Estimates from a network trained on simulations for known or invented materials.

When monoclinic NaSrSnNbO6 (space group P21, no. 4) is calculated with ML-r2SCAN+rVV10, the bulk modulus is 161 GPa.
When cubic Sr2Ir (space group Fm-3m, no. 225) is calculated with ML-r2SCAN+rVV10, the bulk modulus is 41 GPa.
We ran ML-DFT (r2SCAN) on orthorhombic Th2Fe6CoSi6 (space group Pca21, no. 29) and found that its bulk modulus is 136 GPa.
When cubic Ba3MgCrCd3 (space group Pm-3m, no. 221) is calculated with ML-DFT (r2SCAN), the bulk modulus is 25 GPa.